Estimated by a model fitted to DFT

* Pnma Co2Si(100) on Pmmn CuTe(001): ML-predicted r²SCAN+rVV10 work of separation 2.14 J/m²
* Fm-3m TiN(100) on I41/amd WB(112): ML-predicted r²SCAN+rVV10 work of separation 2.91 J/m²
* P63/mmc Mg(0001) on Pnnm FeP2(001): ML-predicted r²SCAN+rVV10 (remark: this method failed a lab check: work of separation) work of separation 2.15 J/m²
* TiN(110) covered by TiAl(101): ML-predicted r²SCAN+rVV10 (remark: this method has passed no lab check, and failed one on pairs that react) work of separation 3.48 J/m²
* FeNi(100)/CaH2(001) stack: ML-predicted r²SCAN+rVV10 (remark: this method failed a lab check: work of separation) work of separation 1.76 J/m²
* Bi(0001)/NiGe(101) stack: ML-predicted r²SCAN+rVV10 work of separation 1.13 J/m²
* LaPb3(100)/KF(100) stack: ML-predicted r²SCAN+rVV10 (remark: this method failed a lab check: work of separation) work of separation 0.42 J/m²
* NiSi(011)/HgCdO2(11-1) stack: ML-predicted r²SCAN+rVV10 (remark: this method failed a lab check: work of separation) work of separation 2.39 J/m²
* R32 Ni3Se2(01-12) on P4/mbm V3B2(110): ML-predicted r²SCAN+rVV10 work of separation 3.94 J/m²
* P63mc CdBr2(0001) [4H polytype] on P-3m1 CaMg2N2(0001): ML-predicted r²SCAN+rVV10 work of separation 0.28 J/m²
* Ac2O3(0001)/Ge(111) stack: ML-predicted r²SCAN+rVV10 work of separation 1.15 J/m²
* AgYTe2(101)/BaPdS2(010) stack: ML-predicted r²SCAN+rVV10 work of separation 0.39 J/m²
* BaSnO3(110)/Ag2SeO4(011) stack: ML-predicted r²SCAN+rVV10 work of separation 1.46 J/m²
* CaMg2As2(10-11)/AgAlSe2(110) stack: ML-predicted r²SCAN+rVV10 work of separation 0.59 J/m²
* Nb2C(100)/CsO(011) stack: ML-predicted r²SCAN+rVV10 (remark: this method failed a lab check: work of separation) work of separation 2.99 J/m²
* Fd-3m Ti2C(111) on 6H SiC(0001)A: ML-predicted r²SCAN+rVV10 (remark: this method failed a lab check: work of separation) work of separation 5.58 J/m²
* Fd-3m LiGa(100) on Pm-3m TiIr3(100): ML-predicted r²SCAN+rVV10 work of separation 3.84 J/m²
* WP2(021)/ZrMo2(110) stack: ML-predicted r²SCAN+rVV10 work of separation 4.43 J/m²
* Pmc21 ScAlN2(010) [wurtzite (10-10)] on I41/amd GdVO4(110): ML-predicted r²SCAN+rVV10 work of separation 2.03 J/m²
* Sr-ended SrVO3(001) covered by NiAl(110): ML-predicted r²SCAN+rVV10 (remark: this method has passed no lab check, and failed one on pairs that react) work of separation 1.01 J/m²
* CoGe2(110)/cubic CdSe(110) stack: ML-predicted r²SCAN+rVV10 (remark: this method failed a lab check: work of separation) work of separation 1.21 J/m²
* ZrSi2(021)/MoP(0001) stack: ML-predicted r²SCAN+rVV10 work of separation 4.28 J/m²
* trigonal GeO2(01-11)/BaSe(100) stack: ML-predicted r²SCAN+rVV10 work of separation 1.09 J/m²
* Al2SiO5(101) covered by Ru(0001): ML-predicted r²SCAN+rVV10 (remark: this method failed a lab check: a work of adhesion's change between two substrates) work of separation 1.08 J/m²